# Machine-learning estimates for materials that may not exist (not first-principles results)

| formula | functional | n-type Schottky barrier height [eV] |
|---|---|---|
| Bi (0001)/LaScO3 (001) (orthorhombic perovskite structure) stack | ML-r²SCAN+rVV10 with HSE06 band edges | 3.11 |
| Nb (110)/NaF (110) (rock salt structure) stack | ML-r²SCAN+rVV10 with HSE06 band edges | 2.00 |